{"formula": "Fr3Ta(O2)4", "sg": "No. 121", "xc": "ML-r²SCAN", "ε_∞ (r2SCAN)": 2.86}
{"formula": "amorphous SiO2/HfO2 with a mixed-oxide dipole layer (75% Pm, 25% Tl)", "xc": "ML-r²SCAN", "remark": "a learned potential made the glass; this method failed a lab check; the HfO2 is largely crystalline", "Vth change [V]": -0.710}
{"formula": "KLiSnSe2", "sg": "C2/m", "xc": "ML-r²SCAN+rVV10 and HSE06", "high-frequency relative permittivity": 5.51}
{"formula": "(10-10)-oriented YS surface", "sg": "No. 194", "xc": "ML-r²SCAN", "r²SCAN adsorption energy of H [eV]": -1.15}